Surrogate-model predictions (not calculations):

Mg0.0625Cd0.0625Zn0.875O/In0.125Al0.875N on Cd0.1875Zn0.8125O(10−10) was studied in ML-HSE06 with spin–orbit coupling (remark: this method failed a lab check), where its CBO (In0.125Al0.875N − Mg0.0625Cd0.0625Zn0.875O) equals 0.93 eV.

Within ML-HSE06 with spin–orbit coupling, a ZnCdS (Zn fraction 0.5)/AlGaAs (Al fraction 0.6875) heterostructure on a (001) GaAs substrate (remark: this method failed a lab check) is found to have a VBO (Zn0.5Cd0.5S − Al0.6875Ga0.3125As) of -1.22 eV.

The point defect v(Sr) in SrGe2O5 [Pbam, orthorhombic] (in the growth limit that most favours this defect) was studied in ML-r2SCAN with HSE06 band edges (remark: further charges may be stable), where its defect formation energy E^f for a mid-gap Fermi level equals 3.22 eV.

Within ML-r2SCAN, Sr3Cr2O9 [C2/c, monoclinic] is found to have an ε(0) of 13.0.

Within ML-r2SCAN, Ca2ZrSc4GaAgSe12 [Pmm2, orthorhombic] is found to have an electron band mass of 0.76 m0.

Al (001) on YF3 (001) was studied in ML-r2SCAN+rVV10 with HSE06 band edges, where its Schottky barrier to the conduction band equals 3.52 eV.

Mg2AlTaN4 [Pc, monoclinic] was studied in ML-r2SCAN, where its electron band mass equals 1.14 m0.

a cubic Nb (100) contact on cubic LiF (100) was studied in ML-r2SCAN+rVV10 with HSE06 band edges (remark: this method failed a lab check), where its Schottky barrier to the conduction band equals 4.37 eV.

monolayer GaTe on RuAl(110) was studied in ML-r2SCAN+rVV10, where its rigid work of separation equals 1.36 J m-2.

Within ML-r2SCAN, SrHf4(AsO4)6(01-12) [R-3, rhombohedral] (from the bulk band edges) is found to have an ionization potential (IP) of 8.14 eV.

amorphous Si9As7S71Te13 was studied in ML-r2SCAN+D3 (remark: a learned potential made the glass), where its ΔE_f equals -0.11 eV/atom.

Within ML-r2SCAN+rVV10, Ba6Nb4Bi2Ir7 [P-4m2, tetragonal] is found to have a bulk elastic modulus of 63 GPa.

Within ML-r2SCAN+rVV10, the TiTe2–single-layer MoSe2 interface is found to have a rigid work of separation of 0.28 J m-2.

Within ML-r2SCAN, Ba7Hg4Zn4GeTe16(001) [I-4, tetragonal] is found to have a surface formation energy of 0.32 J m-2.

MnAsO4·H2O [C2/c] was studied in ML-r2SCAN+U, where its valence-band hole effective mass equals 6.3 m0.

Ta3Ru2(010) [Cmmm, orthorhombic] was studied in an ML model of the study of adsorption in HSE06 (starting from r2SCAN's structures), where its ΔE_O* (HSE06) equals -2.02 eV.

the Mo2C/Ge (110) interface was studied in ML-r2SCAN with HSE06 band edges (remark: this method failed a lab check), where its Schottky barrier to the conduction band equals 0.48 eV.

Within ML-r2SCAN+rVV10, P63/mmc YSF(10-10) on Fd-3m ZnAl2O4(100), fit 2 (remark: this method failed a lab check) is found to have an interfacial work of separation of 2.11 J m-2.

Within ML-r2SCAN, a pair of Al_Sn and Sn_Al antisite defects in Ba2AlSn2 [C2/m, monoclinic] (charge: 0) is found to have a site-exchange energy for two neighboring atoms of 0.18 eV.

Within ML-DD-RSH-CAM, La on Ba's site in Ba3Al4O9 [P-1] (remark: further charges may be stable) is found to have a (+1/0) level relative to the valence band maximum of 6.68 eV.

tetrafluorogermane (GeF4) [P2_1/c, monoclinic] was studied in ML-HSE06, where its estimated bandgap energy equals 7.50 eV.

Pd (001) on C49-type TiSi2 (111) was studied in ML-r2SCAN+rVV10 (remark: this method failed a lab check), where its interfacial work of separation equals 4.33 J m-2.

amorphous AlOxNy (O:N = 72:28) was studied in ML-r2SCAN (remark: a learned potential made the glass), where its estimated E_g including tail states equals 3.04 eV.

Within ML-r2SCAN+rVV10, TiZr2Te6 [C2/m, monoclinic] is found to have an ω_p of 2.00 eV.

NbB2 on In2AsP(001) was studied in ML-r2SCAN, where its interface energy per unit area equals 1.19 J m-2.

NdTm3S6(001) [P2_1/m, monoclinic] was studied in ML-r2SCAN (remark: 4f levels left out), where its ionization potential (IP) equals 5.77 eV.

Within ML-r2SCAN+rVV10, from the Fermi surface, LiTa2Te4 [P-3m1] is found to have a ⟨ω_p⟩ of 2.38 eV.

Within ML-HSE06, KBaBi(031) [Pnma, orthorhombic] (from the bulk band edges) is found to have an ionization potential (IP) of 3.02 eV.

Zn3Al5SiSb3S4 [Pm, monoclinic] was studied in ML-r2SCAN+rVV10, where its elastic shear modulus equals 30.6 GPa.

leonardsenite (MgAlF5·2H2O) was studied in ML-r2SCAN, where its valence-band hole effective mass equals 7.9 m0.

Within ML-r2SCAN+rVV10, R-3m Pt3Te4(0001) on Pnma LaScO3(001) (remark: this method failed a lab check) is found to have an interfacial work of separation of 0.43 J m-2.

The point defect v(Cu) in CuScTe2 [P-1, triclinic] (in the growth limit that most favours this defect) was studied in ML-r2SCAN+rVV10 with HSE06 band edges (remark: further charges may be stable), where its defect formation energy E^f for a mid-gap Fermi level equals -0.21 eV.